Provenance: each value below was estimated by a machine-learned model emulating the named method, and none was calculated or measured. Some random noise has been added.

Within the ML-estimated r2SCAN approximation, the interface segregation energy (referenced to the dopant inside the semiconductor, negative if the best interface site attracts it) for the Li_i defect at the junction of LaZn4 and Si(001) (remark: an idealized interface) takes the value about -0.2 eV.
The entry for Pd(111) on MgAl2O4(001) (spinel structure) with S at 1/3 monolayer coverage where the two meet (remark: not checked against measurements) records the ML-estimated r2SCAN interfacial work of separation as 0.3 J/m2.
The ML-estimated r2SCAN+rVV10 number for the work of separation (relaxed, with the impurity staying on whichever surface gives the lower energy) of the Au(111)/TaSi2(10-11) (C40 structure) junction incorporating 4.5e14 atoms/cm² of Mn (remark: this method has passed no lab check, and failed one on pairs that react) is about 2.7 J/m².
Checked the ML-estimated r2SCAN energy of segregation (dopant at the optimal interface site minus dopant in the semiconductor) for substitutional Sn on the Si site at the interface between Sn and Si(110) (remark: an idealized interface) and got -0.2 eV.
In this work, the relaxed interfacial work of separation for an overlayer of In(101) on zircon-type HfSiO4(101) with Cl at 12.0 atoms per nm² at the buried interface (remark: this method failed a lab check: a work of adhesion's change between two substrates) at the ML-estimated r2SCAN+rVV10 level is 0.5 J/m2.
What does ML-estimated HSE06 give for the trap binding energy (last interstitial only, all species neutral, positive if trapped) of one S atom in an interstitial position added to a complex of one vacancy and four Zn on adjoining lattice sites in germanium? 5.1 eV.
The ML-estimated r2SCAN prediction for the interfacial dopant segregation energy of a single B interstitial at the boundary between Si(001) and a film of Ti2Cu3 (remark: an idealized interface) is -4.4 eV.
